Estimates from a network trained on simulations for real and hypothetical materials (not calculations):

With ML-r2SCAN shifted to the HSE06 gap, we obtain for Mg3(PO4)2 (magnesium orthophosphate) (space group P-1) a direct absorption edge (α = 1 μm⁻¹) of 7.90 eV.
With ML-r2SCAN+rVV10 shifted to the HSE06 gap, we obtain for Cs2InI3 (space group Immm) a direct absorption edge (α = 1 μm⁻¹) of 3.28 eV.
Calculations on Bi2FeSbO7 (space group Imma) with ML-r2SCAN+U shifted to the HSE06 gap yield a direct absorption edge (α = 1 μm⁻¹) of 3.23 eV.
Calculations on C6Br3ClF5N (space group P-1) with ML-r2SCAN+rVV10 shifted to the HSE06 gap yield a direct absorption edge (α = 1 μm⁻¹) of 4.68 eV.
Calculations on Be2Cd3CoTeO9 (space group P-1) with ML-r2SCAN shifted to the HSE06 gap yield a direct absorption edge (α = 1 μm⁻¹) of 3.57 eV.
With ML-r2SCAN shifted to the HSE06 gap, we obtain for KVO2(OH)2 (potassium dihydrogen orthovanadate) (space group P21) a direct absorption edge (α = 1 μm⁻¹) of 5.09 eV.
Calculations on Ba3MnSn3Os2F30 (space group C2/m) with ML-r2SCAN shifted to the HSE06 gap yield a direct absorption edge (α = 1 μm⁻¹) of 3.14 eV.
With ML-r2SCAN shifted to the HSE06 gap, we obtain for ZrH2S (space group P63/m) a direct absorption edge (α = 1 μm⁻¹) of 1.10 eV.
Calculations on C6H7N2RbO6 (space group P-1) with ML-r2SCAN+rVV10 shifted to the HSE06 gap yield a direct absorption edge (α = 1 μm⁻¹) of 4.94 eV.
Calculations on Bi2MnO4 (space group P4/ncc) with ML-r2SCAN+U shifted to the HSE06 gap yield a direct absorption edge (α = 1 μm⁻¹) of 2.65 eV.
Calculations on Ra2HoNbO6 (space group P21/c) with ML-r2SCAN shifted to the HSE06 gap yield a direct absorption edge (α = 1 μm⁻¹) of 4.70 eV.
Calculations on RaZnSi2O6 (space group I4/mmm) with ML-r2SCAN shifted to the HSE06 gap yield a direct absorption edge (α = 1 μm⁻¹) of 6.14 eV.